In place of calculations or measurements, all entries below give a machine-learned model's estimate of what the named method would yield. Some random noise has been added.

Estimated pair binding strength (energy by which the neutral pair lies below its separate neutral constituents) for F occupying one S site with a single Co atom replacing Zn as its nearest neighbour in zinc-blende ZnS (ML-HSE06): 1.2 eV.
The value we adopt for the ML-HSE06 neutral-state binding energy of bulk 2H-MoS2 with the As-on-S substitution sitting right next to interstitial C is about 0.6 eV.
ML-HSE06 association energy (energy released on pairing, with all species neutral) for CeO2 (Fm-3m) containing the Mg-on-Ce substitution and the Si-on-O substitution as nearest neighbours: 2.8 eV.
ML-HSE06 | a defect pair in SiO2 (P3221) with the Mg-on-Si substitution next to the Na_i defect | neutral-pair binding energy (positive when the pair is more stable than its separate neutral parts) | 7.1 eV
Note on the nearest-neighbour pair of the N_i defect and an extra Ru atom between lattice sites in BN (F-43m): binding energy (energy released when two neutral defects form a neutral pair) with ML-HSE06 is 3.1 eV.
The value we adopt for the ML-HSE06 defect-pair binding energy (all species neutral, positive for attraction) of the first-neighbour pair formed by Fe substituting for Be and the Nb_i defect in wurtzite BeO is about 3.55 eV.
The value we adopt for the ML-HSE06 binding energy (neutral pair relative to its separate neutral parts, positive if bound) of Fe occupying one Mo site paired with Zr at an interstitial site at nearest-neighbour distance in bulk 2H-MoS2 is 1.58 eV.
Q: What is the ML-HSE06 neutral-pair binding energy (positive when the pair is more stable than its separate neutral parts) for Cr on the Cu sublattice next to a single Ta interstitial in Cu2O? A: 1.07 eV.
Density functional theory with ML-HSE06 puts the pair binding energy for the Na_i defect next to Si occupying one Te site in zinc-blende CdTe (remark: all defects neutral) at about 1.2 eV.
What does ML-HSE06 give for the binding energy (drop in energy from two distant neutral defects to one neutral pair) of the Ti_i defect as a nearest neighbour of the Se-on-Te substitution in zinc-blende ZnTe? about 0.47 eV.
Estimated pairing energy (isolated neutral defects minus neutral pair, positive if bound) for the nearest-neighbour configuration of an extra Cu atom between lattice sites and one Mn atom in an interstitial position in bulk 2H-WSe2 (ML-HSE06): 0.56 eV.
According to ML-HSE06, the defect-pair binding energy (all species neutral, positive for attraction) for a single Mn adatom as a nearest neighbour of an extra S atom on the monolayer in monolayer WS2 equals 3.72 eV.
The pairwise binding energy obtained with ML-HSE06 for the first-neighbour pair formed by substitutional Si on the N site and the Sb-on-N substitution in cubic BN (remark: all defects neutral) is 2.4 eV.
[ML-HSE06] The neutral complex binding energy for the 1NN complex of the Bi_O substitutional defect with a single Au interstitial in rutile GeO2 is 1.7 eV.
